# Values estimated by a neural network for possibly hypothetical materials (not first-principles results)

* junction between In0.6875Al0.0625Ga0.25As and In0.0625Al0.9375As0.4375P0.5625, (001) orientation, at the in-plane lattice constant of InAs0.5P0.5: ML-HSE06 + SOC (remark: this method failed a lab check) valence-band offset (In0.6875Al0.0625Ga0.25As minus In0.0625Al0.9375As0.4375P0.5625) 0.33 eV
* In0.375Al0.625P/MgSe0.75Te0.25 on Zn0.25Cd0.75Se(001): ML-HSE06 + SOC (remark: this method failed a lab check) valence-band offset (In0.375Al0.625P minus MgSe0.75Te0.25) 0.67 eV
* junction between Hg0.375Cd0.625Se0.625Te0.375 and CdxMg1−xTe (x = 0.9375), (001) orientation, at the in-plane lattice constant of CdTe: ML-HSE06 + SOC (remark: this method failed a lab check) valence-band offset (Hg0.375Cd0.625Se0.625Te0.375 minus Cd0.9375Mg0.0625Te) 0.05 eV
* AlAs0.75P0.25/In0.5625Ga0.4375P on InP(001): ML-HSE06 + SOC (remark: this method failed a lab check) valence-band offset (AlAs0.75P0.25 minus In0.5625Ga0.4375P) -0.13 eV
* junction between Al0.5625Ga0.4375As0.3125P0.6875 and gallium phosphide, (001) orientation, at the in-plane lattice constant of AlP: ML-HSE06 + SOC (remark: this method failed a lab check) valence-band offset (Al0.5625Ga0.4375As0.3125P0.6875 minus GaP) -0.11 eV
* junction between GaAs1−xSbx (x = 0.4375) and germanium, (110) orientation, at the in-plane lattice constant of Ge: ML-HSE06 + SOC (remark: this method failed a lab check) valence-band offset (GaAs0.5625Sb0.4375 minus Ge) 0.00 eV
* junction between GaAs1−xSbx (x = 0.125) and AlxGa1−xAs (x = 0.8125), (001) orientation, at the in-plane lattice constant of GaAs: ML-HSE06 + SOC (remark: this method failed a lab check) valence-band offset (GaAs0.875Sb0.125 minus Al0.8125Ga0.1875As) 0.70 eV
* junction between indium arsenide and HgxCd1−xSe (x = 0.1875), (110) orientation, at the in-plane lattice constant of Al0.6875Ga0.3125Sb: ML-HSE06 + SOC (remark: this method failed a lab check) valence-band offset (InAs minus Hg0.1875Cd0.8125Se) 0.67 eV
* junction between In0.9375Al0.0625As0.5P0.5 and Al0.625Ga0.375As0.5625Sb0.4375, (001) orientation, at the in-plane lattice constant of InP: ML-HSE06 + SOC (remark: this method failed a lab check) valence-band offset (In0.9375Al0.0625As0.5P0.5 minus Al0.625Ga0.375As0.5625Sb0.4375) -0.28 eV
* junction between In0.3125Al0.5625Ga0.125N and InxGa1−xN (x = 0.125), (10−10) orientation, at the in-plane lattice constant of GaN: ML-HSE06 + SOC (remark: this method failed a lab check) valence-band offset (In0.3125Al0.5625Ga0.125N minus In0.125Ga0.875N) -0.14 eV
* ZnSe0.3125Te0.6875/Al0.75Ga0.25Sb on GaSb(110): ML-HSE06 + SOC (remark: this method failed a lab check) valence-band offset (ZnSe0.3125Te0.6875 minus Al0.75Ga0.25Sb) -0.66 eV
* InP/In0.3125Al0.6875N on GaN(10−10): ML-HSE06 + SOC (remark: this method failed a lab check) valence-band offset (InP minus In0.3125Al0.6875N) 0.69 eV
* junction between In0.1875Al0.6875Ga0.125N and aluminum nitride, (0001) orientation, at the in-plane lattice constant of GaN: ML-HSE06 + SOC (remark: this method failed a lab check) valence-band offset (In0.1875Al0.6875Ga0.125N minus AlN) 0.23 eV
* GaAs0.625Sb0.375/GaAs0.0625Sb0.9375 on GaSb(110): ML-HSE06 + SOC (remark: this method failed a lab check) valence-band offset (GaAs0.625Sb0.375 minus GaAs0.0625Sb0.9375) -0.12 eV
* In0.9375Ga0.0625As0.375P0.625/GaAs0.5Sb0.5 on InP(001): ML-HSE06 + SOC (remark: this method failed a lab check) valence-band offset (In0.9375Ga0.0625As0.375P0.625 minus GaAs0.5Sb0.5) -0.58 eV
* junction between InAs1−xPx (x = 0.0625) and InxAl1−xAs (x = 0.125), (001) orientation, at the in-plane lattice constant of InP: ML-HSE06 + SOC (remark: this method failed a lab check) valence-band offset (InAs0.9375P0.0625 minus In0.125Al0.875As) 0.45 eV
* junction between Si0.46875Ge0.5Sn0.03125 and Hg0.375Zn0.0625Mg0.5625Se, (110) orientation, at the in-plane lattice constant of Si: ML-HSE06 + SOC (remark: this method failed a lab check) valence-band offset (Si0.46875Ge0.5Sn0.03125 minus Hg0.375Zn0.0625Mg0.5625Se) 0.96 eV
* junction between Al0.6875Ga0.3125As0.3125P0.6875 and ZnS1−xTex (x = 0.375), (001) orientation, at the in-plane lattice constant of GaP: ML-HSE06 + SOC (remark: this method failed a lab check) valence-band offset (Al0.6875Ga0.3125As0.3125P0.6875 minus ZnS0.625Te0.375) -0.30 eV
* InAs/InAs0.375P0.625 on InP(001): ML-HSE06 + SOC (remark: this method failed a lab check) valence-band offset (InAs minus InAs0.375P0.625) 0.34 eV
* junction between Al0.125Ga0.875As0.625Sb0.375 and In0.875Al0.125As0.375P0.625, (110) orientation, at the in-plane lattice constant of InP: ML-HSE06 + SOC (remark: this method failed a lab check) valence-band offset (Al0.125Ga0.875As0.625Sb0.375 minus In0.875Al0.125As0.375P0.625) 0.60 eV
* junction between InxAl1−xP (x = 0.25) and Si0.78125Ge0.09375Sn0.125, (001) orientation, at the in-plane lattice constant of Si: ML-HSE06 + SOC (remark: this method failed a lab check) valence-band offset (In0.25Al0.75P minus Si0.78125Ge0.09375Sn0.125) -1.05 eV
* junction between ZnxCd1−xSe (x = 0.6875) and In0.25Ga0.75As0.875Sb0.125, (110) orientation, at the in-plane lattice constant of GaAs: ML-HSE06 + SOC (remark: this method failed a lab check) valence-band offset (Zn0.6875Cd0.3125Se minus In0.25Ga0.75As0.875Sb0.125) -1.13 eV
* junction between In0.5Al0.25Ga0.25As and In0.25Al0.6875Ga0.0625As, (001) orientation, at the in-plane lattice constant of AlAs: ML-HSE06 + SOC (remark: this method failed a lab check) valence-band offset (In0.5Al0.25Ga0.25As minus In0.25Al0.6875Ga0.0625As) 0.30 eV
* junction between In0.0625Ga0.9375As0.625P0.375 and Al0.1875Ga0.8125As0.125P0.875, (001) orientation, at the in-plane lattice constant of GaAs: ML-HSE06 + SOC (remark: this method failed a lab check) valence-band offset (In0.0625Ga0.9375As0.625P0.375 minus Al0.1875Ga0.8125As0.125P0.875) 0.23 eV